In place of calculations or measurements, all entries below give a machine-learned model's estimate of what the named method would yield. Some random noise has been added.

Applied to RuAl(110) bonded to aluminium diboride-type YB2(10-11) with 0.44 ML of H in between (remark: not checked against measurements), ML-estimated r2SCAN gives the work of separation (relaxed, with the impurity staying on whichever surface gives the lower energy) as 2.2 J/m².
ML-estimated HSE06 predicts the neutral-pair binding energy for an interstitial N atom and Nb at a site normally held by Si on neighbouring sites in silicon to be 2.5 eV.
If you need the neutral-state binding energy for substitutional Mo on the Ga site directly beside H at an interstitial site in GaSb, ML-estimated HSE06 gives 1.6 eV.
Our ML-estimated r2SCAN estimate of the best-site segregation energy for N at a site normally held by Ge at the interface that Ge(001) forms with VRh3 (remark: an idealized interface) is -1.7 eV.
